Estimates, from a fitted model

For each compound: ML-estimated bulk modulus [GPa]; ML-estimated H_V [GPa]
Tb₃Al₀.₉₆Ga₀.₀₄N₀.₉₄O₀.₀₅₅ = 93, 7.5
Fe₂H₁₄C₉O₅ = 16.0, 1.76
Fe4CuP12 = 150, 11.0
monoclinic RbIn(GeO₃)₂ (No. 15) = 79, 5.9
Cu₃Bi₂Si₆O₁₈ = 75, 7.5
Sm₂Ge₆PbO₁₆ = 117, 7.3
SrMn₂Bi₂ = 37.1, 1.69
Kr₀.₈₅Ir₀.₁₅ = 7.7, 0.59
Ca0.15Sr0.85P2H4O4 = 29.8, 2.48
Si0.9975B0.0025 (Fd-3m) = 97, 10.6
CeIrCd0.8Zn0.2 = 99, 4.23
cubic NaCo₄Sn₁₂ (No. 204) = 84, 3.96
BaV₀.₈₅P₀.₁₅O₂.₉ = 118, 7.4
ZrP₁₂ = 41.6, 5.5
SrMoO = 115, 6.3
MoNGe = 217, 12.0
Ti₂Mn₅.₉₄Zn₀.₀₆O = 144, 8.7
Na₂MgSi₂O₆ = 75, 6.1
DyMn₀.₆V₁.₄ = 82, 3.63
GdCoTe₃ = 49.5, 2.45
Mn₂Ag₄O = 95, 2.82
Ce₄Au₅I₂ = 56, 2.17
cubic ZrCu₂S₄ (No. 227) = 79, 2.82
RbCl₀.₃₄I₀.₆₆ = 13.0, 0.098